Machine-learning estimates, not calculations

Formula & Symmetry & Case & Theory & Result \\
\hline
rock-salt MgO & - & nearest-neighbor pair of Na replacing a Mg atom and an I_O substitution & ML-estimated HSE06 & binding energy (positive if they attract) (between neutral defects) 7.02 eV \\
fluorite CeO2 & - & Y substituting for Ce next to one Fe atom in an interstitial position & ML-HSE06 & binding energy for E_F pinned at mid-gap 0.81 eV \\
wurtzite GaN & - & nearest-neighbor pair of interstitial Cl and a Lu atom occupying a Ga site & ML-estimated HSE06 & complex binding energy for total charge -1 0.61 eV \\
β-Ga2O3 & C2/m & N atom occupying an O site paired with a Sn atom occupying a Ga site & ML-estimated HSE06 & complex binding energy with E_F at the conduction band's bottom 0.77 eV \\
HfZrO4 & Pc & Al_Zr-Mn_i complex, an ordered alloy & ML-predicted HSE06 & energy lowering upon pairing, Al_Zr(-1) + Mn_i(+1) → Al_Zr–Mn_i(0) 0.98 eV \\
zinc-blende GaAs & F-43m & Al at a site normally held by Ga directly beside a single Te atom replacing As & surrogate HSE06 & binding energy evaluated at the conduction band's bottom -0.01 eV \\
wurtzite ZnO & - & Lu at a site normally held by Zn in the first coordination shell of Li at a site normally held by Zn & surrogate HSE06 & binding energy of the neutral pair 3 eV \\
monoclinic ZrO2 & P21/c & one Fe atom in an interstitial position in the first coordination shell of the Si-on-Zr substitution & surrogate HSE06 & binding energy associated with Si_Zr(0) + Fe_i(+2) → Si_Zr–Fe_i(+2) 1.18 eV \\
InGaZnO4 & P2/m & complex of rhenium on the zinc site and substitutional tungsten on the indium sublattice, an ordered alloy & ML-predicted HSE06 & neutral-state association energy 0.02 eV \\
diamond & - & interstitial Mn atom directly beside the Sn-on-C substitution & surrogate HSE06 & binding energy (positive if they attract) (between neutral defects) 0.88 eV \\
alpha-quartz SiO2 & - & Fe atom at an interstitial site beside Sn in place of one Si atom & surrogate HSE06 & complex binding energy, Sn_Si(0) + Fe_i(+2) → Sn_Si–Fe_i(+2) 0.35 eV \\
wurtzite AlN & - & B on Al's site next to C on Al's site & estimated HSE06 & binding energy evaluated at mid-gap 0.52 eV \\